# Values estimated by a neural network (not first-principles results)

AgGaSe<sub>2</sub>(110)/Ag<sub>3</sub>Sn(100) by ML-r2SCAN+rVV10 (remark: this method failed a lab check) => work of separation (WoS) 0.9 J m-2
trigonal Pd<sub>4</sub>Pb<sub>3</sub> [P-3m1] by ML-r2SCAN => intraband plasma frequency 4.9 eV
trigonal Th<sub>8</sub>Sn<sub>3</sub>PbO<sub>20</sub> [P-3m1] by ML-HSE06 => estimated electronic band gap 2.4 eV
Sr(111) bonded to LaScO<sub>3</sub>(100) by ML-r2SCAN+rVV10 (remark: this method failed a lab check) => interfacial cleavage energy 1.0 J m-2
rhombohedral ScV<sub>30</sub>C<sub>30</sub>H [R-3] by ML-r2SCAN => estimated electronic band gap 0.0 eV
tetragonal NaCu<sub>9</sub> [P4/nmm] by ML-r2SCAN => K<sub>0</sub> 81 GPa
triclinic Li<sub>2</sub>PbGeI<sub>6</sub> [P1] by ML-r2SCAN+rVV10 => m<sub>e</sub>* 0.6 m0
Al<sub>2</sub>O<sub>3</sub>-SiO<sub>2</sub>-TiO<sub>2</sub> glass (27.6 mol% SiO<sub>2</sub> and 9.8 mol% TiO<sub>2</sub>, balance Al<sub>2</sub>O<sub>3</sub>) by ML-r2SCAN (remark: a learned potential made the glass) => estimated electronic band gap taking tail states into account 3.3 eV
monoclinic AgPF<sub>6</sub> [C2/m] by ML-HSE06 => electronic contribution to the dielectric constant 2.0
Fm-3m Au(111) on F-43m BP(110), fit 2 by ML-r2SCAN+rVV10 with HSE06 band edges (remark: this method failed a lab check) => Schottky barrier to the conduction band 1.2 eV
KInI4 [Pnna] by ML-r2SCAN and r2SCAN+rVV10 => static relative permittivity 6.2
monoclinic C<sub>11</sub>H<sub>18</sub>O<sub>3</sub> [P2<sub>1</sub>] by ML-r2SCAN+rVV10 => m<sub>e</sub>* 7 m0
CsAsO3 [P21/c] by ML-DD-r2SCANH with spin-orbit coupling => estimated electronic band gap 8.0 eV
triclinic CoAuF<sub>6</sub> [P-1] by ML-HSE06 => electronic contribution to the dielectric constant 3.0
La<sub>2</sub>SiO<sub>5</sub>(010)/CuInS<sub>2</sub>(110) stack by ML-r2SCAN+rVV10 with HSE06 band edges => valence band step from CuInS<sub>2</sub> to La<sub>2</sub>SiO<sub>5</sub> -2.4 eV
hexagonal Ni<sub>4</sub>Ta<sub>2</sub>O<sub>9</sub> [P6<sub>3</sub>/m], I<sub>O</sub> defect by ML-r2SCAN with HSE06 band edges (remark: further charges may be stable) => (-/0) level relative to the valence band maximum 3.9 eV
trigonal KZnBe<sub>2</sub>(BS<sub>3</sub>)<sub>2</sub>F [P-31c] by ML-HSE06 => electronic contribution to the dielectric constant 3.9
triclinic C<sub>10</sub>Ga<sub>14</sub>B<sub>2</sub>CdCl<sub>4</sub>N<sub>2</sub>O<sub>4</sub> [P-1], V<sub>Ga</sub> defect by ML-DD-RSH-CAM (remark: further charges may be stable) => (-/0) level relative to the valence band maximum 1.3 eV
triclinic Si<sub>2</sub>Cl<sub>8</sub>F [P-1] by ML-HSE06 => estimated electronic band gap 4.1 eV
orthorhombic Y<sub>2</sub>AgRhGa<sub>4</sub> [Amm2] by ML-r2SCAN => shear modulus 52 GPa
rhombohedral YMo<sub>6</sub>S<sub>8</sub> [R-3], (11-20) facet by ML-RPBE => ΔE_O (RPBE) 0.3 eV
monoclinic Ag<sub>2</sub>Ga<sub>2</sub>Te<sub>3</sub>Se [C2] by ML-r2SCAN => m<sub>e</sub>* 0.09 m0
Pm-3m FeNi3(110) on Fd-3m C(111), fit 2 by ML-r2SCAN+rVV10 with HSE06 band edges (remark: this method failed a lab check) => Schottky barrier to the conduction band 4.3 eV
S<sub>59</sub>Se<sub>18</sub>Ge<sub>16</sub>Ga<sub>7</sub> glass by ML-r2SCAN+D3 (remark: a learned potential made the glass) => formation energy per atom -0.2 eV per atom
junction between GaSb and ZnSTe (Te content 81.25%), (001) orientation, at the in-plane lattice constant of Zn<sub>0.25</sub>Cd<sub>0.75</sub>Se by ML-HSE06 with spin–orbit coupling (remark: this method failed a lab check) => valence band step from ZnS<sub>0.1875</sub>Te<sub>0.8125</sub> to GaSb 1.0 eV
triclinic SrCo<sub>7</sub>F<sub>16</sub> [P1] by ML-r2SCAN+U => effective mass of holes 26 m0
orthorhombic PbS [Pnma], lead vacancy diffusion, ion charge: 2, path: the easiest by ML-HSE06 on a learned potential's paths => migration barrier 1.0 eV
SrGeF6 [Fm-3m] by ML-HSE06 => electronic contribution to the dielectric constant 1.9
monoclinic K<sub>15</sub>Mg<sub>6</sub>Zn<sub>4</sub>Sb<sub>5</sub>O<sub>30</sub> [C2/m], absolute temperature 300 K by ML-r2SCAN => lattice thermal conductivity without isotope scattering 3.2 W/m-K
monoclinic Hf<sub>3</sub>Zr<sub>2</sub>Sb<sub>2</sub> [C2/m], (11-2) facet by ML-r2SCAN => work function Φ 3.9 eV
CaLa5Sn3 [P63/mcm] by ML-PBEsol => shear modulus 25 GPa
crystalline Pd3Zr on amorphous Al2O3 by ML-r2SCAN (remark: a learned potential made the glass) => work per unit area to separate the interface without relaxation 2.6 J m-2